Neural-network predictions for possibly hypothetical materials (not calculations).

1. barium radium hafnium oxide Ba7RaHf4O16 in Fd-3m: ML-DFT-r2SCAN static permittivity 26.4
2. Na8Zn2Si3H24N16 in P4_2mc: ML-DFT-r2SCAN static permittivity 7.0
3. BaFe(CO3)2 in P-1: ML-r2SCAN+U and HSE06 static permittivity 9.8
4. cesium rubidium bismuth antimonide Cs4Rb2BiSb in C2: ML-r2SCAN and r2SCAN+rVV10 static permittivity 12.0